Estimates for ideal, clean interfaces

At the ML-predicted r2SCAN+rVV10 level, FeSi(110) covered by YF3(010) shows a work of separation of 0.38 J/m². According to ML-predicted r2SCAN+rVV10, MnGa(001) covered by NbIr(101) has a work of separation of 4.28 J/m². At the ML-predicted r2SCAN+rVV10 level, P63/mmc Tb(0001) on Pm-3n W(111) shows a work of separation of 4.45 J/m². At the ML-predicted r2SCAN+rVV10 level, R-3m Bi2Te3(0001) on F-43m CuCl(110) shows a work of separation of 0.27 J/m². At the ML-predicted r2SCAN+rVV10 level, In(110) covered by V(100) shows a work of separation of 2.93 J/m². According to ML-predicted r2SCAN+rVV10, LaOBr(001) covered by cubic GeTe(110) has a work of separation of 0.3 J/m². According to ML-predicted r2SCAN+rVV10, Pm-3m SrTiO3(100) on Fm-3m Li2S(110) has a work of separation of 1.13 J/m². According to ML-predicted r2SCAN+rVV10, LuRh2(100) covered by Ir3Si4(100) has a work of separation of 4.05 J/m². According to ML-predicted r2SCAN+rVV10, ZrIr3(110) covered by TaNi2(001) has a work of separation of 5.09 J/m². At the ML-predicted r2SCAN+rVV10 level, FeP2(010) covered by MoN(11-20) (remark: this method failed a lab check: work of separation) shows a work of separation of 2.8 J/m². According to ML-predicted r2SCAN+rVV10, Se(10-10) covered by Ta2AlC(0001) (remark: this method failed a lab check: work of separation) has a work of separation of 4.13 J/m². According to ML-predicted r2SCAN+rVV10, Im-3m Nb(110) on Im-3m W(111) has a work of separation of 4.83 J/m². At the ML-predicted r2SCAN+rVV10 level, KDyS2(10-14) covered by Hf3AlN(021) (remark: this method failed a lab check: work of separation) shows a work of separation of 1.5 J/m². At the ML-predicted r2SCAN+rVV10 level, Mg2Si(111) covered by NbRu(111) (remark: this method failed a lab check: work of separation) shows a work of separation of 3.39 J/m². At the ML-predicted r2SCAN+rVV10 level, Se(10-10) covered by TiC(100) (remark: this method failed a lab check: work of separation) shows a work of separation of 0.87 J/m². According to ML-predicted r2SCAN+rVV10, I41/a HfGeO4(001) on P-31m Li2ZrF6(10-10) has a work of separation of 1.2 J/m².